# Output of a DFT surrogate for real and hypothetical materials

Ta21.7Zr8O70.3 glass / ML-r²SCAN+rVV10 (remark: a learned potential made the glass) / formation energy -3.18 eV/atom
Ba2SrW3O12 [Pbcm] / ML-r2SCAN / predicted band gap 3.41 eV
ω-titanium, dilute Al dopant / ML-r2SCAN / heat of solution from its element -0.91 eV
Sb2GeTe4 [Pnma], manganese incorporated on the germanium sublattice, growth conditions giving the lowest defect formation energy / ML-r²SCAN with HSE06 band edges (remark: further charges may be stable) / formation energy with Fermi level in mid gap 0.14 eV
CuMgCoO3 [P2_1/c] / ML-r2SCAN (remark: without LO-TO splitting) / highest zone-center phonon frequency 655 cm⁻¹
Mg3InN3 [P2/m] / ML-r2SCAN / predicted band gap 1.20 eV
KFe(HPO3)2 [P6_3mc] / ML-r²SCAN+U (remark: without LO-TO splitting) / highest zone-center phonon frequency 2577 cm⁻¹
molybdic anhydride [P4/ncc], neutral missing molybdenum atom, molybdenum chemical potential at its upper limit / ML-r2SCAN / formation energy 11.83 eV
Si23.2Al6.7Ti5.3O61N3.9 glass / ML-r2SCAN (remark: a learned potential made the glass) / formation energy -2.83 eV/atom
BaNiSn2Ge(101) slab [I4mm] / ML-r2SCAN / adsorption energy of CO by r2SCAN -1.69 eV
S3La [P4/mmm] / ML-r2SCAN / shear modulus 26.3 GPa
normal spinel magnesium thioindate, (In_Mg + Mg_In) defect complex, charge: 0 / ML-r2SCAN / energy to exchange two nearby atoms 0.54 eV
amorphous Sb11Ge14Te75 / ML-r²SCAN+rVV10 (remark: a learned potential made the glass) / density 5.63 g/cm³
ZnCO3·5H2O [P-1] / ML-r²SCAN+rVV10 / mean electron effective mass 0.58 electron masses
La19.4W8.2Nb5.3O67.1 glass / ML-r²SCAN+rVV10 (remark: a learned potential made the glass) / formation energy -3.23 eV/atom
a-HfSiO4 with a Cr3Ag overlayer / ML-r2SCAN (remark: a learned potential made the glass) / unrelaxed work of separation 0.67 J/m²
Si36.4Ca5.4O18N40.1 glass / ML-r²SCAN+rVV10 (remark: a learned potential made the glass) / density 2.89 g/cm³
tetragonal FePt(001)/cubic GaN(110) interface / ML-r²SCAN+rVV10 with HSE06 band edges (remark: this method failed a lab check) / electron barrier 0.88 eV
Co3MnSe4 [Pmn2_1], selenium-on-manganese antisite, growth conditions giving the lowest defect formation energy / ML-r²SCAN with HSE06 band edges (remark: further charges may be stable) / formation energy with Fermi level in mid gap 1.49 eV
amorphous Ge31Se58Te11 / ML-r²SCAN+rVV10 (remark: a learned potential made the glass) / density 4.35 g/cm³
cubic RbF(100)/tetragonal AlInP2(100) [zincblende (110)] / ML-r²SCAN+rVV10 (remark: this method failed a lab check) / work of separation 0.45 J/m²
rhombohedral Ca2PI(10-14) on rhombohedral BiAlO3(11-20) / ML-r²SCAN+rVV10 with HSE06 band edges / valence offset (film less substrate) 2.34 eV
Ba4Ga6O13 [I-43m], (411) surface / ML-r2SCAN / ionization potential 4.34 eV
amorphous Sb17Ge5Te78 / ML-r²SCAN with HSE06's shift (remark: a learned potential made the glass; this method failed a lab check) / predicted Tauc gap 0.50 eV
TaReO6(001) slab [P-42_1m] / ML-r²SCAN+rVV10 / surface energy 0.42 J/m²
Sc2Ni2Ca [P4/mbm] / ML-r2SCAN / shear modulus 21.9 GPa
Si0.1875Ge0.6875Sn0.125/Si0.78125Ge0.21875 heterojunction, (001) orientation, at the in-plane lattice constant of Si0.5Ge0.5 / ML-HSE06+SOC (remark: this method failed a lab check) / hole barrier from the first layer into the second 0.77 eV
Ba0.5Pb0.5Hf0.25Ti0.75O3/BiSc0.75In0.25O3 heterojunction, (001) orientation, at the in-plane lattice constant of KTaO3 / an ML model of a dielectric-dependent hybrid+SOC (remark: this method failed a lab check) / electron barrier from the first layer into the second 1.10 eV
Hf13.2Nb10.1Mg6.9Al4.5O65.3 glass / ML-r²SCAN with HSE06's shift (remark: a learned potential made the glass; this method failed a lab check) / predicted Tauc gap 4.46 eV
LaScO3/YGa0.25Lu0.75O3 heterojunction, (001) orientation, at the in-plane lattice constant of BaHf0.25Ge0.75O3 / an ML model of a dielectric-dependent hybrid+SOC (remark: this method failed a lab check) / electron barrier from the first layer into the second 0.06 eV
ZnPd4O4·2H2O [C2/c] / ML-r2SCAN / shear modulus 35.2 GPa
bcc columbium, dilute Na dopant / ML-r2SCAN / heat of solution from its element 2.28 eV